Neural-network predictions for real and hypothetical materials (not simulated directly):

Crystal, Space group, System, Functional, Result
F6HfIn2Ni, No. 15, -, ML-r2SCAN+U, estimated direct-gap volume deformation potential a_V 2.28 eV
Y3LaO6, Ia-3, neutral O vacancy, ML-HSE06, net magnetic moment of the vacancy supercell relative to the pristine supercell 0.008 μ_B